Read every value below as a machine-learned estimate of what the stated method would give, not as a calculation or measurement. Some random noise has been added.

The entry for the TiN(001)/LaAlO₃(11-20) (rhombohedral perovskite type) interface after the addition of Cl at 1/3 monolayer coverage (remark: this method failed a lab check: a work of adhesion's change between two substrates) records the estimated r2SCAN+rVV10 relaxed separation work as 0.5 J m⁻².
Note on interstitial F next to interstitial Sc in zinc-blende SiGe (F-43m, an ordered alloy): association energy (positive if bound) for neutral pair from neutral constituents with estimated HSE06 is about 1.61 eV.
The table lists the estimated r2SCAN work of separation (relaxed, with the impurity staying on whichever surface gives the lower energy) for Ga(010)/WSi₂(101) (molybdenum disilicide type) with Zr at 7.4 atoms per nm² between film and substrate (remark: not checked against measurements) as 2.55 J m⁻².
The value we adopt for the estimated r2SCAN dopant segregation energy of interstitial Cr at the boundary between Si(001) and a film of Sb (remark: an idealized interface) is -0.5 eV.
Here the relaxed adhesion energy (work per area to split the interface, minimized over which surface keeps the impurity) for Sn(100) in contact with NbN(001) (rock salt type) across an interface containing B impurities at 2.1e14 cm⁻² (remark: not checked against measurements) is given by estimated r2SCAN as 0.8 J m⁻².
Density functional theory with estimated r2SCAN+rVV10 puts the work of separation (relaxed separated slabs minus the joined interface, per unit area, with the impurity on its preferred side) for the Bi(0001)/Al-ended Nb₂AlC(0001) (211 MAX type) interface after the addition of 1.57 ML of H (remark: this method has passed no lab check, and failed one on pairs that react) at about 0.91 J m⁻².
In the case of boron in an interstitial position paired with palladium at the germanium position in zinc-blende Si0.5Ge0.5 (F-43m, #216, ordered arrangement of the alloy atoms), the complex binding energy for neutral pair from neutral constituents (energy cost of separating the pair) from estimated HSE06 is about 3.36 eV.
According to estimated HSE06, the binding energy E_b (neutral pair from neutral constituents, positive = bound) for tungsten replacing indium neighboring gold replacing indium in CuAu-type InGaAs2 (an ordered alloy) equals about 0.4 eV.
If you need the dopant segregation energy (best interface site relative to the semiconductor interior, negative if the interface is preferred) for Sn at a site normally held by Si at the Si(110) face beneath a layer of IrGa (remark: an idealized interface), estimated r2SCAN gives about -1.3 eV.
The binding energy (positive if they attract) (between neutral defects) for a Ta dopant on a Ge site adjacent to C in an interstitial position in zinc blende SiGe (F-43m, ordered arrangement of the alloy atoms), according to estimated HSE06, is 3.2 eV.
The estimated r2SCAN data give the segregation energy (dopant energy at the best interface site minus that inside the semiconductor) for As substituting for Si at the interface of Si(111) with an overlayer of V₃B₂ (remark: an idealized interface) as -0.7 eV.
